Learned estimates of DFT results for real and hypothetical materials

Calculations on a film of C49-TiSi2 on β-Ga2O3(100) with ML-r2SCAN yield an interfacial energy of -1.55 J m⁻².

Calculations on a film of YH2 on SiGe(001) with ML-r2SCAN yield an interfacial energy of 0.16 J m⁻².

Calculations on RhSn on β-Ga2O3(100) with ML-r2SCAN yield an interfacial energy of 1.43 J m⁻².

Calculations on a film of Fe3Si on O-terminated diamond(001) with ML-r2SCAN yield an interfacial energy of -0.89 J m⁻².